Machine-learning estimates for real and hypothetical materials (not calculations)

[ML-r2SCAN+rVV10 with HSE06 band edges] cubic BaS(100) grown on cubic TiCoSb(100): valence offset (film less substrate) = -2.07 eV
[ML-r2SCAN+rVV10] U8VMo2Tc(101) slab (Pmmm): surface energy = 2.65 J/m2
[ML-r2SCAN+U] Mg6Mn6NbP7O32 (P1) (remark: without LO-TO splitting): highest zone-center phonon = 1117 cm-1
[ML-HSE] Er2TeI (R-3m) (remark: 4f levels left out): predicted band gap = 0.00 eV
[ML-r²SCAN] amorphous HfSiO4/largely disordered Os3Ca interface, interfacial oxygen 2 nm⁻² (remark: a learned potential made the glass; this method failed a lab check): effective work function = 4.02 eV
[ML-r2SCAN+rVV10 with HSE06 band edges] tetragonal La2O2Te(103) grown on tetragonal Tb2O2Te(101) (remark: 4f levels left out): valence offset (film less substrate) = -0.12 eV
[ML-r2SCAN+rVV10 and HSE06] C2H7GdO8S (P-1): electronic permittivity = 2.57
[ML-r2SCAN, from the Fermi surface] YHf2N2 (Cc): mean plasma frequency = 2.74 eV
[ML-GGA-PBEsol] Hf3TaRu4(100) slab (Im-3m): surface energy = 2.73 J/m2
[ML-r²SCAN] Sc2FeRu (Fm-3m): predicted band gap = 0.00 eV
[ML-r²SCAN] TbFeP (P63/mmc), Tb and Fe on each other's sites, charge: 0: energy to exchange two nearby atoms = 3.84 eV
[ML-r2SCAN+rVV10] 1L α-In2Se3 (tetrahedral In down)/NiTe2 interface: unrelaxed work of separation = 0.27 J/m²
[an ML model of the study of a defect (r2SCAN, against HSE06's band edges)] Ba2Bi2O5 (P21/c), Pb on Bi's site (remark: further charges may be stable): defect's formation energy in mid-gap, under the growth that favours it = 0.20 eV
[ML-r²SCAN] Na2Mo3S4 (P-1): shear modulus = 30.4 GPa
[ML-r2SCAN+rVV10] rhombohedral MoS2(0001)/cubic LaN(100) stack (remark: this method failed a lab check): work of separation = 0.66 J/m²
[ML-r2SCAN+rVV10] MgCdTe2 (Aem2): predicted band gap = 2.01 eV